According to ML-r²SCAN+rVV10, monoclinic RbTl2ClF2 [P21/m] has a mean electron mass of 0.73 electron masses.

According to ML-r²SCAN+rVV10, triclinic ordered Cs0.125Rb0.375K0.5Br [P-1] has a mean electron mass of 0.39 electron masses.

At the ML-r²SCAN+rVV10 level, monoclinic WO2Cl2 [Cc] shows a mean electron mass of 1.25 electron masses.

At the ML-r²SCAN+rVV10 level, Be15Te3S10O2 [P4mm] shows a mean electron mass of 0.44 electron masses.

At the ML-r2SCAN level, orthorhombic BaPtAg2S6 [Pmc21] shows a mean electron mass of 0.76 electron masses.

According to ML-r2SCAN, monoclinic Ca4Zr4S9O3 [P21/c] has a mean electron mass of 1.36 electron masses.

At the ML-r²SCAN+rVV10 level, monoclinic CsSi4O3SF9 [P21] shows a mean electron mass of 0.63 electron masses.

According to ML-r2SCAN, monoclinic CsV3O8 [P21/m] has a mean electron mass of 3.1 electron masses.

According to ML-r2SCAN, tetragonal Sr3Ca24ZnN20 [P42/mmc] has a mean electron mass of 1.10 electron masses.

According to ML-r²SCAN+rVV10, orthorhombic Ba4H4ICl3 [Aem2] has a mean electron mass of 0.70 electron masses.

At the ML-r2SCAN level, PbAl2O4 [P21] shows a mean electron mass of 0.90 electron masses.

At the ML-r²SCAN, without spin-orbit coupling, over all directions level, MgCd2SnTe4 [P-1] shows a mean electron mass of 0.34 electron masses.

At the ML-r2SCAN level, GdLuSiGeO7 [P-1] shows a mean electron mass of 0.64 electron masses.

According to ML-r²SCAN+U+rVV10, orthorhombic KCuCrF6 [Pnma] has a mean electron mass of 11.1 electron masses.

According to ML-r2SCAN, SrBi2O4 [I41] has a mean electron mass of 0.90 electron masses.

At the ML-r2SCAN level, ErMg3AgGe6S8 [P-3m1] shows a mean electron mass of 0.28 electron masses.

At the ML-r²SCAN+rVV10 level, Be6Ge2Te3P4S [Amm2] shows a mean electron mass of 0.36 electron masses.

According to ML-r2SCAN, monoclinic Sc5Os2O12 [C2/m] has a mean electron mass of 7.6 electron masses.

At the ML-r2SCAN level, TcPS [P21/c] shows a mean electron mass of 1.04 electron masses.

According to ML-r2SCAN, orthorhombic ordered CrCd2FeTe0.5S5.5Au2 [P212121] has a mean electron mass of 3.8 electron masses.

At the ML-r²SCAN+U+rVV10 level, monoclinic CdMn5Cl12 [C2/m] shows a mean electron mass of 1.76 electron masses.

According to ML-r²SCAN+U, trigonal NiTiF6 [P-31c] has a mean electron mass of 34 electron masses.

According to ML-r2SCAN, rhombohedral La2Th2O7 [R-3m] has a mean electron mass of 1.37 electron masses.

At the ML-r²SCAN+rVV10 level, Na5Nd4Ge4O16F [I-4] shows a mean electron mass of 0.47 electron masses.

According to ML-r2SCAN, orthorhombic BaNb2O6 [Pbam] has a mean electron mass of 1.14 electron masses.

According to ML-r²SCAN+U, LiLaVCl6 [C2/m] has a mean electron mass of 13.8 electron masses.

At the ML-r²SCAN+rVV10 level, triclinic Rb2MgSnCl6 [P1] shows a mean electron mass of 0.99 electron masses.

At the ML-r²SCAN+rVV10 level, orthorhombic Ba2MnAs2 [Cmc21] shows a mean electron mass of 0.55 electron masses.

According to ML-r2SCAN, K2Rb3ReO6 [C2/m] has a mean electron mass of 1.34 electron masses.

According to ML-r²SCAN+rVV10, P2TeSe6 [R3] has a mean electron mass of 1.61 electron masses.

At the ML-r2SCAN level, monoclinic K3NaV2O7 [C2/m] shows a mean electron mass of 7.9 electron masses.

According to ML-r²SCAN+rVV10, monoclinic Cs6LiCeBr13 [C2/m] has a mean electron mass of 36 electron masses.